Neural-network predictions:

| Compound | Method | Remark | W_sep [J/m^2] |
|---|---|---|---|
| Ca-terminated CaZrO3 (010) (orthorhombic perovskite type) with a Cu (111) overlayer | ML-r²SCAN+rVV10 | this method failed a lab check | 1.03 |
| PtCoO2 (11−20) (delafossite type) with a Bi (0001) overlayer | ML-r²SCAN+rVV10 | this method failed a lab check | 1.10 |
| MoB (112) (α-MoB type) with a Cr (110) overlayer | ML-r²SCAN+rVV10 | this method failed a lab check | 4.48 |
| Al-terminated AlB2 (10−14) (aluminium diboride type) with a Fe (110) overlayer | ML-r²SCAN+rVV10 | this method failed a lab check | 3.53 |
| Ti-terminated Ti3SiC2 (0001) (312 MAX type) with a Cr (110) overlayer | ML-r²SCAN+rVV10 | this method failed a lab check | 4.45 |
| CuPd(110) on NbO(110) (niobium monoxide structure) | ML-r²SCAN+rVV10 | this method failed a lab check | 3.10 |
| WO2 (100) (tugarinovite type) with a Re (0001) overlayer | ML-r²SCAN+rVV10 | this method failed a lab check | 2.37 |
| ZrO2 (−111) (baddeleyite structure) with an Al (111) overlayer | ML-r²SCAN+rVV10 | this method failed a lab check | 1.10 |
| Ta2C (01−12) (anti-CdI2 type) with a RuAl (110) overlayer | ML-r²SCAN+rVV10 | this method failed a lab check | 3.95 |
| TiO2 (110) (rutile structure) with an AgMg (110) overlayer | ML-r²SCAN+rVV10 | this method failed a lab check | 1.73 |
| TaN-terminated TaN (10−11) (tungsten carbide structure) with a Fe (110) overlayer | ML-r²SCAN+rVV10 | this method failed a lab check | 3.84 |
| SrO (001) (rock salt type) with a Sr (001) overlayer | ML-r²SCAN+rVV10 | this method failed a lab check | 0.48 |
| NaTaO3 (120) (orthorhombic perovskite type) with an Al (111) overlayer | ML-r²SCAN+rVV10 | this method failed a lab check | 0.82 |
| MoSi2 (110) (molybdenum disilicide type) with a CuAu (101) overlayer | ML-r²SCAN+rVV10 | this method failed a lab check | 2.74 |
| TiAl(101) on HfO2(100) (polar orthorhombic hafnia structure) | ML-r²SCAN+rVV10 | this method failed a lab check | 1.99 |
| Sr2TiO4 (001) (K2NiF4 type) with an Au (111) overlayer | ML-r²SCAN+rVV10 | this method failed a lab check | 0.82 |